* Bi(0001) on tetragonal zirconia-type ZrO2(001): ML-r²SCAN+rVV10 (remark: this method failed a lab check) work of separation 0.4 J/m²
* Ta4MoS2 (No. 139): ML-r²SCAN+rVV10 bulk modulus 114 GPa
* In3LuP4 (No. 215), P self-interstitial (P_i): ML-r²SCAN with HSE06 band edges (remark: further charges may be stable) transition level above valence band (+1/0) 1.0 eV
* amorphous 64Nb2O5–28Bi2O3–8Ta2O5 (mol%): ML-r²SCAN+rVV10 (remark: a learned potential made the glass) density 5.8 g/cm³
* film of cubic FeNi3(100) on cubic BaF2(110): ML-r²SCAN+rVV10 with HSE06 band edges (remark: this method failed a lab check) electron barrier 2.7 eV
* Sc4Mo3W2N11 (No. 160), N hopping between interstitial positions, path: the easiest: ML-r²SCAN on a learned potential's paths migration barrier 1.6 eV
* AlAs1−xSbx (x = 0.6875)/CdS1−xSex (x = 0.875) heterojunction, strained to InP (001): ML-HSE06 with spin–orbit coupling (remark: this method failed a lab check) electron barrier from the first layer into the second -1.1 eV
* Os(0001) on rutile-type GeO2(101): ML-r²SCAN+rVV10 with HSE06 band edges electron barrier 1.0 eV
* R-3m RbLaS2(10-14) on Fd-3m CoCr2O4(100): ML-r²SCAN+rVV10 with HSE06 band edges valence offset (film less substrate) 0.2 eV
* Zr3O (R-3c), (11-23) surface: ML-DFT (PBEsol) work function 3.7 eV
* Rh4Mg (No. 87): ML-DFT (r2SCAN) plasma frequency 3.6 eV
* In0.3125Al0.6875As0.5P0.5/GaAs heterojunction, strained to GaP0.8125Sb0.1875 (110): ML-HSE06 with spin–orbit coupling (remark: this method failed a lab check) hole barrier from the first layer into the second -0.5 eV
* Zn5In (No. 189): ML-DFT (r2SCAN) bulk modulus 72 GPa
* Sr3S2O9 (No. 194): ML-DFT (r2SCAN) static dielectric constant 11
* Sr4Co5Ag5Hg6F40 (No. 5): ML-DFT (r2SCAN) hole mass 18 m_e
* InxGa1−xAs (x = 0.375)/In0.625Ga0.375As0.8125P0.1875 heterojunction, strained to GaSb (110): ML-HSE06 with spin–orbit coupling (remark: this method failed a lab check) hole barrier from the first layer into the second 0.1 eV